{"formula": "monolayer Bi2Se3 on IrTe2", "xc": "ML-r2SCAN+rVV10 with HSE06 band edges", "remark": "this method failed a lab check", "Schottky barrier height for electrons [eV]": -0.40}
{"formula": "monolayer α-In2Se3 (tetrahedral In down) on CoSi2(110)", "xc": "ML-r2SCAN+rVV10 with HSE06 band edges", "remark": "this method failed a lab check", "Schottky barrier height for electrons [eV]": 0.42}
{"formula": "ML SnO/Zn (10-10) interface", "xc": "ML-r2SCAN+rVV10 with HSE06 band edges", "remark": "this method failed a lab check", "Schottky barrier height for electrons [eV]": 1.80}
{"formula": "ML HfSe2/Au (100) interface", "xc": "ML-r2SCAN+rVV10 with HSE06 band edges", "remark": "this method failed a lab check", "Schottky barrier height for electrons [eV]": 0.27}
{"formula": "monolayer MoSe2 on Cu(100)", "xc": "ML-r2SCAN+rVV10 with HSE06 band edges", "remark": "this method failed a lab check", "Schottky barrier height for electrons [eV]": 0.67}
{"formula": "monolayer MoTe2 on IrTe2", "xc": "ML-r2SCAN+rVV10 with HSE06 band edges", "remark": "this method failed a lab check", "Schottky barrier height for electrons [eV]": 0.87}
{"formula": "ML SnSe/NbS2 interface", "xc": "ML-r2SCAN+rVV10 with HSE06 band edges", "remark": "this method failed a lab check", "Schottky barrier height for electrons [eV]": 1.55}
{"formula": "monolayer SnSe2 on Cu(100)", "xc": "ML-r2SCAN+rVV10 with HSE06 band edges", "remark": "this method failed a lab check", "Schottky barrier height for electrons [eV]": 0.14}
{"formula": "ML MoSi2N4/TiC (100) interface", "xc": "ML-r2SCAN+rVV10 with HSE06 band edges", "remark": "this method failed a lab check", "Schottky barrier height for electrons [eV]": 0.77}
{"formula": "ML PtS2/Co (10-10) interface", "xc": "ML-r2SCAN+rVV10 with HSE06 band edges", "remark": "this method failed a lab check", "Schottky barrier height for electrons [eV]": 1.31}
{"formula": "ML phosphorene/Nb2CS2 interface", "xc": "ML-r2SCAN+rVV10 with HSE06 band edges", "remark": "this method failed a lab check", "Schottky barrier height for electrons [eV]": 1.31}
{"formula": "monolayer PdSe2 on TaSe2", "xc": "ML-r2SCAN+rVV10 with HSE06 band edges", "remark": "this method failed a lab check", "Schottky barrier height for electrons [eV]": 1.67}
{"formula": "ML MoS2/NiTe2 interface", "xc": "ML-r2SCAN+rVV10 with HSE06 band edges", "remark": "this method failed a lab check", "Schottky barrier height for electrons [eV]": 0.54}
{"formula": "monolayer BiOBr on Pt(111)", "xc": "ML-r2SCAN+rVV10 with HSE06 band edges", "remark": "this method failed a lab check", "Schottky barrier height for electrons [eV]": 0.19}
{"formula": "ML MoSe2/CuZn (110) interface", "xc": "ML-r2SCAN+rVV10 with HSE06 band edges", "remark": "this method failed a lab check", "Schottky barrier height for electrons [eV]": 0.58}
{"formula": "monolayer h-BN on Ti3C2Cl2", "xc": "ML-r2SCAN+rVV10 with HSE06 band edges", "remark": "this method failed a lab check", "Schottky barrier height for electrons [eV]": 3.57}
{"formula": "ML PtS2/Pd (111) interface", "xc": "ML-r2SCAN+rVV10 with HSE06 band edges", "remark": "this method failed a lab check", "Schottky barrier height for electrons [eV]": 1.26}
{"formula": "monolayer PtSe2 on HfSiS", "xc": "ML-r2SCAN+rVV10 with HSE06 band edges", "remark": "this method failed a lab check", "Schottky barrier height for electrons [eV]": 0.76}
{"formula": "ML GeS/Zr (0001) interface", "xc": "ML-r2SCAN+rVV10 with HSE06 band edges", "remark": "this method failed a lab check", "Schottky barrier height for electrons [eV]": 1.31}
{"formula": "ML arsenene/Os (10-10) interface", "xc": "ML-r2SCAN+rVV10 with HSE06 band edges", "remark": "this method failed a lab check", "Schottky barrier height for electrons [eV]": 0.99}
{"formula": "ML Sb2Te3/NiAl (110) interface", "xc": "ML-r2SCAN+rVV10 with HSE06 band edges", "remark": "this method failed a lab check", "Schottky barrier height for electrons [eV]": -0.26}
{"formula": "ML Bi2Te3/In (001) interface", "xc": "ML-r2SCAN+rVV10 with HSE06 band edges", "remark": "this method failed a lab check", "Schottky barrier height for electrons [eV]": -0.75}
{"formula": "ML WSSe (Se side down)/Ag (110) interface", "xc": "ML-r2SCAN+rVV10 with HSE06 band edges", "remark": "this method failed a lab check", "Schottky barrier height for electrons [eV]": 0.64}
{"formula": "monolayer HfS2 on Mo(110)", "xc": "ML-r2SCAN+rVV10 with HSE06 band edges", "remark": "this method failed a lab check", "Schottky barrier height for electrons [eV]": 0.41}
{"formula": "ML GaSe/Cu3Au (111) interface", "xc": "ML-r2SCAN+rVV10 with HSE06 band edges", "remark": "this method failed a lab check", "Schottky barrier height for electrons [eV]": 0.77}
{"formula": "monolayer MoTe2 on Sn(100)", "xc": "ML-r2SCAN+rVV10 with HSE06 band edges", "remark": "this method failed a lab check", "Schottky barrier height for electrons [eV]": 0.56}
{"formula": "monolayer antimonene on Bi(01-12)", "xc": "ML-r2SCAN+rVV10 with HSE06 band edges", "remark": "this method failed a lab check", "Schottky barrier height for electrons [eV]": 0.72}
{"formula": "ML α-In2Se3 (octahedral In down)/Zr (10-10) interface", "xc": "ML-r2SCAN+rVV10 with HSE06 band edges", "remark": "this method failed a lab check", "Schottky barrier height for electrons [eV]": 0.10}
{"formula": "ML SnO/Sc (10-10) interface", "xc": "ML-r2SCAN+rVV10 with HSE06 band edges", "remark": "this method failed a lab check", "Schottky barrier height for electrons [eV]": 1.85}
{"formula": "ML Bi2Se3/WSi2 (110) interface", "xc": "ML-r2SCAN+rVV10 with HSE06 band edges", "remark": "this method failed a lab check", "Schottky barrier height for electrons [eV]": -0.74}
{"formula": "monolayer MoSe2 on Zr(0001)", "xc": "ML-r2SCAN+rVV10 with HSE06 band edges", "remark": "this method failed a lab check", "Schottky barrier height for electrons [eV]": 0.72}
{"formula": "ML WS2/Rh (111) interface", "xc": "ML-r2SCAN+rVV10 with HSE06 band edges", "remark": "this method failed a lab check", "Schottky barrier height for electrons [eV]": 0.94}